| compound | symmetry | system | theory | remark | result |
|---|---|---|---|---|---|
| Sc5CoCrGe5 | Cm | - | ML-r²SCAN | - | largest atom-resolved magnetic moment 3.13 Bohr magnetons |
| Sr2ErTaO6 | P21/c | - | ML-r²SCAN | - | band center of the strongest IR absorption 373 cm-1 |
| Be2CdTe3 | Cc | at a temperature of 300 K | ML-r2SCAN+rVV10 | - | wavenumber below which vibrational modes carry 90% of the heat current 81 cm-1 |
| Al2Te3 | Imm2 | point defect Vac_{Al}, growth conditions most conducive to defect formation | ML-r2SCAN+rVV10 with HSE06 band edges | further charges may be stable | defect formation energy ΔHD,q (q = +1, EF = EV) 1.39 eV |